Surrogate-model predictions for materials that may not exist

compound & theory & remark & W$_{sep}$ [J/m2] \\
\hline
Pm-3m LaB6(111) on Fm-3m YH2(110), fit 3 & ML-r2SCAN+rVV10 & this method failed a lab check & 1.30 \\